Y2MgSc4Ag2PdPt2 (space group Fm-3m) by ML-r²SCAN => bulk modulus 94 GPa